Surrogate-model predictions

zinc-blende InP, In-site Ca complexed with an interstitial F atom (Ca_{In}–F_{i}) by ML-predicted HSE06 => binding energy (positive if they attract) (Ca_In(-1) + F_i(-1) → Ca_In–F_i(-2)) 0.04 eV
4H-CSi, Si vacancy complexed with an interstitial vanadium atom by estimated HSE06 (remark: shallow levels aren't counted) => transition level above valence band (+2/+1) 0.42 eV
diamond cubic Si (Fd-3m), N on a lattice site complexed with Pd on a lattice site (NSi–PdSi) by ML-predicted HSE06 => binding energy (positive if they attract) (N_Si(+1) + Pd_Si(0) → N_Si–Pd_Si(+1)) 1.5 eV
β-Si3N4 (P63/m), Zr on Si's site next to interstitial Fe by ML-HSE06 (remark: shallow levels aren't counted) => transition level above valence band (+3/+2) 0 eV
monoclinic HfO2, Hf-site Cd complexed with Hf-site Sr (CdHf–SrHf) by ML-estimated HSE06 (remark: shallow levels aren't counted) => transition level above valence band (-2/-4) 2.13 eV
InGaZnO4 (P2/m), P on O's site next to Y on In's site, an ordered alloy by ML-estimated HSE06 => binding energy (positive if they attract) (Fermi level at mid-gap) 0.08 eV
ordered Hf0.5Zr0.5O2 (Pc), Zr-site Ag complexed with Hf-site La (AgZr–LaHf), an ordered alloy by estimated HSE06 (remark: shallow levels aren't counted) => transition level below conduction band (-3/-4) 3.55 eV
rhombohedral AlLaO3, Al-site Zr complexed with the La vacancy (ZrAl–VLa) by ML-HSE06 (remark: shallow levels aren't counted) => transition level below conduction band (+1/0) 4.97 eV
CaF2 (Fm-3m), Si migration by the interstitial mechanism, fluorite-type, charge +2 by ML-estimated HSE06 => migration barrier 1.45 eV
diamond-cubic Ge, As on a lattice site complexed with Ba on a lattice site (AsGe–BaGe) by estimated HSE06 => binding energy (positive if they attract) (As_Ge(+1) + Ba_Ge(-2) → As_Ge–Ba_Ge(-1)) 1.22 eV
diamond (C), Be on a lattice site complexed with an interstitial Cu atom (Be_{C}–Cu_{i}) by surrogate HSE06 (remark: shallow levels aren't counted) => transition level above valence band (0/-1) 1.53 eV
W (Im-3m), diffusion of W-site Y via W vacancies, bcc by ML-predicted r2SCAN => migration barrier 2.09 eV
rutile TiO2 (P42/mnm), Mn on Ti's site next to interstitial Na by estimated HSE06 (remark: shallow levels aren't counted) => transition level above valence band (+1/0) 1.67 eV
alpha-quartz O2Si (P3_221), Si-site Sc complexed with Si-site Zn (ScSi–ZnSi) by ML-predicted HSE06 (remark: shallow levels aren't counted) => transition level above valence band (0/-1) 1.91 eV
monoclinic O2Zr (P2_1/c), O-site F complexed with an interstitial C atom (F_{O}–C_{i}) by ML-HSE06 (remark: shallow levels aren't counted) => transition level above valence band (+5/+2) 2.59 eV
zinc-blende AsGa (F-43m), Ga-site Al complexed with Ga-site Zn (AlGa–ZnGa) by surrogate HSE06 => binding energy (positive if they attract) (Fermi level at mid-gap) 0 eV
A-La2O3, La-site In complexed with an interstitial Co atom (In_{La}–Co_{i}) by surrogate HSE06 => binding energy (positive if they attract) (between neutral defects) 0.51 eV
SeZn (F-43m), diffusion of Zn-site Fe via Zn vacancies, zinc-blende, 2- charge state by ML-predicted r2SCAN => migration barrier 1.33 eV
AlN (P6_3mc), diffusion of Al-site Mn via Al vacancies, wurtzite, 2- charge state by estimated HSE06 => migration barrier 2.76 eV
ZnO (P63mc), In migration by the interstitial mechanism, wurtzite, charge +1 by estimated r2SCAN => migration barrier 0.87 eV
zircon-type HfO4Si, Hf-site Mn complexed with Si-site Mo (MnHf–MoSi) by surrogate HSE06 => binding energy (positive if they attract) (Mn_Hf(-2) + Mo_Si(0) → Mn_Hf–Mo_Si(-2)) 0.69 eV
quartz-type GeO2, O-site As complexed with Ge-site Ta (AsO–TaGe) by ML-HSE06 (remark: shallow levels aren't counted) => transition level above valence band (+1/0) 2.4 eV
rutile O2Sn (P4_2/mnm), Sn-site Be complexed with Sn-site Mg (BeSn–MgSn) by ML-HSE06 => binding energy (positive if they attract) (Be_Sn(+1) + Mg_Sn(0) → Be_Sn–Mg_Sn(+1)) 1.44 eV
F3Y (Pnma), interstitial Sn diffusion, orthorhombic, neutral charge state by estimated HSE06 => migration barrier 0.66 eV